Approximate values from a learned model for possibly hypothetical materials (not simulated directly)

We ran ML-r²SCAN+SOC on CePtCl6 in C2/m and found that its valence-band spin splitting is 0.00 meV.
When LiCu3Zr2O6 in C2/m is calculated with ML-r²SCAN+SOC, the valence-band spin splitting is 0.00 meV.